Estimated by a model fitted to DFT

We ran ML-HSE06 on a nearest-neighbor pair of an extra, interstitial K atom and interstitial Cr in ferroelectric orthorhombic HfO2 and found that its binding energy (positive if they attract) (Cr_i(-2) + K_i(+1) → Cr_i–K_i(-1)) is 0.82 eV.